Estimated by a model fitted to DFT

1. h-BN (P63/mmc), Be atom at an interstitial site paired with a Li interstitial: ML-HSE06 binding energy of the -1 complex 1.03 eV
2. bixbyite In2O3 (Ia-3), Be-on-In substitution paired with Cd on the In sublattice at nearest-neighbour distance: estimated HSE06 energy lowering upon pairing, Be_In(-1) + Cd_In(-1) → Be_In–Cd_In(-2) -0.24 eV
3. corundum (Al2O3), complex of substitutional C on the Al sublattice and a Nb atom occupying an Al site: estimated HSE06 (remark: shallow levels aren't counted) transition level above valence band (-2/-3) 6 eV
4. wurtzite AlN, nearest-neighbor pair of a Sr atom occupying an Al site and a Re atom occupying an Al site: surrogate HSE06 reaction energy gain for Re_Al(+1) + Sr_Al(-1) → Re_Al–Sr_Al(0) 0.8 eV
5. ZrO2 (P42/nmc), Mn_i(+3), tetragonal: ML-estimated r2SCAN migration barrier 2.11 eV
6. diamond (C), Be on the C sublattice immediately neighbouring Be substituting for C: ML-HSE06 binding energy (positive if they attract) (Be_C(0) + Be_C(+1) → Be_C–Be_C(+1)) 4.34 eV
7. 4H-SiC, Bi replacing a C atom next to substitutional Ca on the Si sublattice: ML-estimated HSE06 (remark: shallow levels aren't counted) charge transition level (+2/+1) below the conduction band minimum 2.92 eV
8. zinc-blende GaAs, substitutional niobium on the gallium sublattice beside substitutional aluminum on the gallium sublattice: ML-estimated HSE06 (remark: shallow levels aren't counted) transition level above valence band (+1/0) 0.7 eV
9. HfO2 (Pca21), P_Hf-Y_Hf pair: ML-HSE06 Fermi-level-dependent binding energy at mid-gap 0.49 eV
10. c-silicon, hydrogen interstitial paired with a substitutional vanadium atom: estimated DFT-HSE06 association energy for vanadium_Si⁰ + H_i⁰ -> (vanadium_Si–H_i)⁰ (positive if bound) 1.46 eV
11. B1 MgO, Al on the Mg site paired with a Co interstitial: ML-predicted HSE06 (remark: shallow levels aren't counted) +4/+3 level relative to the VBM 0.62 eV
12. zircon, ZrSiO4, C substituting for O paired with a W_Zr substitution: ML-estimated HSE06 binding energy (positive if they attract) (C_O(+4) + W_Zr(+2) → C_O–W_Zr(+6)) -1.57 eV
13. zinc-blende InP, As_P-F_i pair: estimated HSE06 binding energy evaluated at mid-gap 0.04 eV
14. bulk 2H-WSe2, Na on W's site next to Sc on W's site: surrogate HSE06 (remark: shallow levels aren't counted) (-2/-3) level measured from the valence band maximum 0.99 eV
15. β-Ga2O3 (C2/m), C on O's site next to Lu on Ga's site: ML-predicted HSE06 (remark: shallow levels aren't counted) transition level for +4/+3 relative to the VBM 2.04 eV
16. rutile GeO2, first-neighbour pair formed by Ga occupying one O site and a single O interstitial: ML-estimated HSE06 Fermi-level-dependent binding energy at the valence band's top 0.49 eV
17. zinc-blende ZnS, +2 state of interstitial Mo: surrogate r2SCAN migration barrier 1.09 eV
18. HfZrO4 (Pc), gallium at a hafnium site beside iron substituting for hafnium, an ordered alloy: surrogate HSE06 (remark: shallow levels aren't counted) location of ε(0/-1) above the valence band edge 1.1 eV
19. bixbyite Sc2O3, Se_O–V_O complex, q = 0: ML-predicted HSE06 migration barrier 3.29 eV
20. C-type Y2O3, Mg on Y's site next to interstitial Mn: ML-predicted HSE06 reaction energy gain for Mg_Y(0) + Mn_i(+3) → Mg_Y–Mn_i(+3) 1.83 eV
21. WS2 (P63/mmc), migration of interstitial F, bulk 2H, charge +1: estimated r2SCAN migration barrier 1.35 eV
22. hafnon, HfSiO4, single Si atom replacing Hf as a nearest neighbour of Zn substituting for Hf: estimated HSE06 binding energy (positive if they attract) (Si_Hf(0) + Zn_Hf(-2) → Si_Hf–Zn_Hf(-2)) 0.39 eV
23. wurtzite GaN, Y on Ga's site next to a vacancy of N: estimated HSE06 neutral complex dissociation energy 0.85 eV
24. zinc-blende GaP (F-43m), complex of Be on the Ga site and a P vacancy: surrogate HSE06 (remark: shallow levels aren't counted) E_C − ε(-1/-2) 0.51 eV
25. α-quartz SiO2 (P3221), oxygen vacancy beside zinc in place of one silicon atom: ML-predicted HSE06 (remark: shallow levels aren't counted) 0/-1 level, VBM-referenced 4.09 eV
26. rock-salt TiN, vacancy-mediated Fe_N (V_N partner): ML-r2SCAN diffusion barrier 3.58 eV
27. Ge-I, C interstitial next to Si substituting for Ge: ML-estimated HSE06 binding energy, neutral complex from neutral partners 0.52 eV
28. LaAlO3 (R-3c), Mo on interstitial sites with charge +1, rhombohedral: estimated r2SCAN long-range migration barrier 2.09 eV
29. B4 ZnO, Hf on Zn's site next to I on O's site: ML-estimated HSE06 binding energy (positive if they attract) (between neutral defects) -0.94 eV
30. rutile TiO2 (P42/mnm), Zr on Ti's site next to interstitial vanadium (V, which isn't a vacancy): ML-predicted DFT-HSE06 (remark: shallow levels aren't counted) (+/0) CTL above the VBM 3 eV
31. zinc-blende BAs, single Ga atom replacing As and the Nb_B substitutional defect side by side: ML-predicted HSE06 (remark: shallow levels aren't counted) energy of the 0/-1 transition above the valence band top 1.54 eV
32. CuAu-I ordered In0.5Ga0.5As (P-4m2, #115), defect pair of a vanadium interstitial defect and substitutional Y on the In site, ordered alloy phase: ML-HSE06 hybrid DFT binding energy (positive if they attract) (Fermi level at mid-gap) 0.2 eV